Estimates from a network trained on simulations for real and hypothetical materials.

crystal  space group  case  functional  remark  result
cubic C3Nb2  I-43d, #220  -  ML-r2SCAN  -  Drude plasma frequency calculated with r2SCAN 2.9 eV
tetragonal Ga2Pt5Tb  I4/mmm, #139  (1 1 4) surface  ML-RPBE  -  DFT (RPBE) adsorption energy for S* -1.4 eV
triclinic Br2Cl4Fr2InK  P1, #1  -  ML-r²SCAN+rVV10  -  m_e* 0.6 m0
amorphous Ga93Pb7 oxide  -  -  ML-r²SCAN with HSE06's shift  a learned potential made the glass; this method failed a lab check  estimated band gap energy by the Tauc method 3.4 eV